Predictions of a model fitted to DFT.

Q: What does ML-r2SCAN give for Sr7Al(BPo3)6 (R-3)?
A: The plasma frequency is 1.35 eV.

Task: estimate the ML-r2SCAN result for SrY₂Mg₃Ga₃Re₂ (#166).
Answer: plasma frequency 2.96 eV

Q: What does ML-r2SCAN+rVV10 give for Ba₂Bi₃TeAs (#166)?
A: The plasma frequency is 2.12 eV.

Q: What does ML-r2SCAN+rVV10 give for BaSnBi (#63)?
A: The plasma frequency is 3.92 eV.

Q: What does ML-r2SCAN give for Ga2Co3Sn5Ge5 (Cmmm)?
A: The plasma frequency is 3.40 eV.

Task: estimate the ML-r2SCAN result for Sc₂RuGa₃ (#166).
Answer: plasma frequency 4.16 eV

Task: estimate the ML-r2SCAN result for GdNi₂ (#191).
Answer: plasma frequency 3.99 eV

Q: What does ML-r2SCAN give for Ti₂V₆Sn₂B₄Mo (#22)?
A: The plasma frequency is 2.17 eV.

Q: What does ML-r2SCAN give for Ba₂Th₅Al₃In₄PtRh₂ (#115)?
A: The plasma frequency is 2.24 eV.

Q: What does ML-r2SCAN give for SrNb₄ (#74)?
A: The plasma frequency is 3.27 eV.

Task: estimate the ML-r2SCAN result for Al₃Zn₄In₆Cu₆Ag₂ (#160).
Answer: plasma frequency 6.90 eV

Task: estimate the ML-r2SCAN result for RuPt₂Zn₃ (#123).
Answer: plasma frequency 5.54 eV